compound & space group & system & theory & remark & result \\
\hline
SrNiAl2 & Cmcm & - & ML-r2SCAN & - & predicted bandgap energy 0.00 eV \\
AlV3PdAu2N3 & Pmm2 & - & ML-r2SCAN & - & enthalpy of formation -0.91 eV/atom \\
ZrRh2Ga2 & Cmmm & - & ML-r2SCAN & - & predicted bandgap energy 0.00 eV \\
cubic Li2S(110)/cubic AgBr(100) interface & - & - & ML-r2SCAN+rVV10 & this method failed a lab check & W_sep 0.71 J/m^2 \\
Li4Zn2SiTe8Pt & P-1 & - & ML-revTPSS & - & predicted bandgap energy 0.43 eV \\
V5W4Se16 & Pmma & - & ML-r2SCAN & - & bulk modulus 64 GPa \\
Mg2SiS4 & Pnma & (011) face, from the bulk band edges & ML-r2SCAN & - & IP 6.69 eV \\
Ca2YC & I-42d & - & ML-HSE06 & - & predicted bandgap energy 0.00 eV \\
Sc2MgGe2 & P4/mbm & interchange of one Mg atom and one Sc atom, charge: 0 & ML-r2SCAN & - & formation energy of a close antisite pair 1.34 eV \\
amorphous As49Se39Te12 & - & - & ML-r2SCAN with HSE06's shift & a learned potential made the glass; this method failed a lab check & predicted Tauc gap 1.18 eV \\
film of cubic NaF(100) on hexagonal ZnO(10-10) & - & - & ML-r2SCAN+rVV10 with HSE06 band edges & - & valence band offset ΔE_v (positive if lower in ZnO) -3.16 eV \\
Li4Sn2PbBr15 & R-3 & - & ML-r2SCAN+rVV10 & - & m_h* 5.3 m0 \\